Task: estimate the ML-r²SCAN with HSE06 band edges result for the point defect W_{Nb} in barium indium niobate (C2/m) (under the most favorable growth conditions for the defect) (remark: further charges may be stable).
Answer: defect formation energy at mid-gap -1.08 eV

Q: What does ML-r²SCAN, quasi-harmonic to first order give for RbSrBO3 (P63/mmc)?
A: The α_V/3 at 300 K (r2SCAN) is 15.0 ppm/°C.

Task: estimate the ML-r²SCAN with HSE06 band edges result for the point defect N_{O} in tantalum(V) oxide (Cm) (under the most favorable growth conditions for the defect) (remark: further charges may be stable).
Answer: defect formation energy at mid-gap 2.19 eV

Task: estimate the ML-r²SCAN+rVV10 result for Sb(0001)/Ga-terminated 211 MAX-structured Ti2GaC(0001) (remark: this method failed a lab check).
Answer: work of separation (WoS) 0.82 J m⁻²

Task: estimate the ML-GW (G0W0@r²SCAN) result for SrPtWO6 (P312).
Answer: predicted E_g 3.52 eV

Q: What does ML-r2SCAN give for the point defect v_{Ge}⁰ in Nb2Ge (I4/mcm) (Ge-rich conditions)?
A: The formation enthalpy is 2.98 eV.

Task: estimate the ML-r²SCAN+rVV10 with HSE06 band edges result for orthorhombic BaAu2P4(001) on OSb2Se4(0001) [R-3m].
Answer: VBO (BaAu2P4 − OSb2Se4) 0.37 eV

Task: estimate the ML-RPBE result for the ScIn4(201) surface (P4/mbm).
Answer: CO adsorption energy (RPBE) -0.94 eV

Q: What does ML-r2SCAN give for LuNiAl4 (Cmcm)?
A: The free-carrier plasma frequency is 4.55 eV.

Task: estimate the ML-r2SCAN result for LaNb6Al2Ga3FePd4 (R-3m).
Answer: compression modulus 147 GPa

Task: estimate the ML-r2SCAN result for the CaZnTi2O6(11-1) surface (C2/c).
Answer: ionization potential 6.71 eV

Task: estimate the ML-r2SCAN result for Zr2Co3In (P-6m2).
Answer: compression modulus 125 GPa

Q: What does ML-r²SCAN+rVV10 with HSE06 band edges give for P63/mmc RhTe(10-10) on I-42d CuGaSe2(110) (remark: this method failed a lab check)?
A: The Schottky barrier to the conduction band is 0.68 eV.

Q: What does ML-r2SCAN give for Ta4FeNiPd3Au (P4/mcc)?
A: The free-carrier plasma frequency is 3.57 eV.

Q: What does ML-HSE06 give for H20C19N16O7 (P2_1/c)?
A: The clamped-ion dielectric permittivity ε(∞) is 2.80.

Task: estimate the ML-r²SCAN with HSE06's shift result for amorphous Sr39Hf30Ni23Co8 oxide (remark: a learned potential made the glass; this method failed a lab check).
Answer: predicted optical band gap (Tauc) 4.40 eV